Machine-learning estimates (not calculations).

Formula	Symmetry	Theory	Electron DOS effective mass [m₀]
Sr2OS	#36	ML-r2SCAN+rVV10	0.46
Ca2AlGaAs2O10	P-3m1	ML-r2SCAN+rVV10	0.44
BiGdO3	P21/c	ML-hybrid DFT (HSE06)	1.46
Sr5As2OTe	#152	ML-r2SCAN+rVV10	0.31
C6H12N4O6	#14	ML-r2SCAN+rVV10	6.9
AlBi2Se4I	#12	ML-r2SCAN+rVV10	0.52
Fe2ZnO5	#63	ML-r2SCAN+U	3.4
ZnGeSb2	#122	ML-r2SCAN+rVV10	0.080